Surrogate-model predictions

1. BaSnO₃(100) [Pm-3m] on top of BiInO₃(010) [Pna2₁]: ML-estimated r2SCAN+rVV10 work of separation 1.43 J/m²
2. CaPtO₃(001) [Cmcm] on top of Sc₂O₂S(0001) [P6₃/mmc]: ML-estimated r2SCAN+rVV10 work of separation 1.06 J/m²
3. F-43m ZnS(100) on Fm-3m NaCl(100): ML-estimated r2SCAN+rVV10 work of separation 0.5 J/m²
4. PtSi(011) [Pnma] on top of LaSn₃(111) [Pm-3m]: ML-estimated r2SCAN+rVV10 work of separation 1.88 J/m²